Approximate values from a learned model for real and hypothetical materials (not simulated directly)

With ML-r²SCAN, we obtain for NbGdSr₂O₆ (space group P2₁/m) an E_f of -3.3 eV/atom.

Calculations on Cu2Hg2SnSe5 (space group C2221) with ML-r2SCAN+rVV10 yield an E_f of -0.3 eV/atom.

With ML-r²SCAN, we obtain for P₃Se₄ (space group P6₃/m) an E_f of 0.0 eV/atom.

With ML-r2SCAN+rVV10, we obtain for TiCaSrO₄ (space group P4/nmm) an E_f of -3.4 eV/atom.

With ML-r²SCAN, we obtain for ordered Ba₀.₂₅Ca₀.₇₅O (space group Pm-3m) an E_f of -2.9 eV/atom.

Calculations on InNiSr (space group P-62m) with ML-r²SCAN yield an E_f of -0.2 eV/atom.

With ML-r2SCAN+U, we obtain for TiInO₃Cl (space group C2/m) an E_f of -2.5 eV/atom.

Calculations on Y6SnP4 (space group Cmcm) with ML-r2SCAN+rVV10 yield an E_f of -1.6 eV/atom.

With ML-r2SCANh, we obtain for MoZnSr₂N₄ (space group Pmmn) an E_f of -0.8 eV/atom.

With ML-r²SCAN, we obtain for hafnium digermanide (space group Immm) an E_f of -0.4 eV/atom.

Calculations on Mo₃Na₂Te₄ (space group P-1) with ML-r2SCAN+rVV10 yield an E_f of -0.6 eV/atom.

With ML-r²SCAN, we obtain for MgPtAgIn (space group F-43m) an E_f of -0.5 eV/atom.

With ML-r²SCAN, we obtain for Ca₂Pd₃GeGa₄ (space group P-4m2) an E_f of -0.7 eV/atom.

With ML-HSE, we obtain for AsCrSi₄ (space group F222) an E_f of 0.0 eV/atom.

With ML-r²SCAN, we obtain for Al₅AgZr₁₀ (space group I422) an E_f of -0.4 eV/atom.

With ML-HSE, we obtain for SnInCa₂N (space group P2₁/m) an E_f of -0.7 eV/atom.